ML estimates for known or invented materials:

crystal & space group & case & theory & workfunction [eV] \\
\hline
Sc6Sn3SeS2 & R-3m & (10-14) surface & ML-DFT-r2SCAN & 3.78 \\